Calculated results with some random noise added

Compound & Space group & System & Functional & Remark & Result \\
\hline
c-BAs & - & complex of an As vacancy and a vacancy on the B site & approximate HSE06 & v_As–v_B(-1) can rearrange into a lower defect; v_As–v_B can rearrange into a lower defect; v_As(0) can rearrange into a lower defect & complex binding energy, v_As(0) + v_B(-1) → v_As–v_B(-1) 2.49 eV \\
wurtzite AlN & - & Zr on interstitial sites, q = +2 & approximate r2SCAN & - & kinetic barrier to long-range diffusion (within the (0 0 1) plane) 1.85 eV \\
crystalline InGaZnO4, with Ga and Zn ordered in rows & - & complex of a H_i interstitial and an extra, interstitial O atom & approximate HSE06 & - & binding energy of the -1 complex 1.82 eV \\
wurtzite GaN & P63mc & interstitial hydrogen beside a missing nitrogen atom & approximate HSE06 & - & binding energy at E_F = the conduction band's bottom 1.87 eV \\
B1 MgO & - & substitutional Ga on the Mg site paired with the Al-on-Mg substitution at nearest-neighbour distance & approximate HSE06 & - & binding energy of the pair in charge state 0 0.61 eV \\
alpha-Al2O3 & R-3c & nearest-neighbour pair of one Ti atom in place of a host Al atom and Y substituting for Al & approximate HSE06 & - & neutral-state association energy 0.42 eV \\
α-quartz SiO2 & - & Hf on Si's site next to interstitial Cu & approximate HSE06 & the host may rearrange around Hf_Si–Cu_i(-1) & transition level above valence band (+1/-1) 5.41 eV \\
silicon & - & interstitial Sn with charge 0 & approximate HSE06 & In r2SCAN a form with the displaced host atom further from the guest, or the host further rearranged, lies up to 0.1 eV below the lowest compact form & migration barrier (in all three dimensions) 1.19 eV \\
GeO2 & P42/mnm & Zr_Ge–V_Ge pair [-4], rutile & approximate r2SCAN & - & diffusion barrier (along [1 1 0]) 3.06 eV \\
monoclinic HfO2 & - & substitutional Ba on the Hf site and an interstitial Cu atom side by side & approximate HSE06 & - & ε(-1/-3) referenced to the valence band edge 5.03 eV \\
Hf0.5Zr0.5O2 in hafnia's polar orthorhombic form, with Hf and Zr in alternate (001) planes & - & Si replacing a Hf atom & approximate HSE06 & some electrons of Si_Hf(-2) may be the host's own & charge transition level (-1/-2) below the conduction band minimum 0.5 eV \\
In2O3 & - & Cl interstitial carrying total charge +1, bixbyite & approximate r2SCAN & - & migration barrier (in all three dimensions) 1.51 eV \\